Estimated by a model fitted to DFT

crystal; system; functional; remark; result
wurtzite AlN; Lu-on-Al substitution with Ag substituting for Al as its nearest neighbour; estimated HSE06; shallow levels aren't counted; -1/-2 transition level relative to the CBM (downward) 3.35 eV
anatase TiO2; Ge replacing a Ti atom next to a Si_O substitution; ML-estimated HSE06; -; association energy for Ge_Ti(0) + Si_O(+6) → Ge_Ti–Si_O(+6) 0.67 eV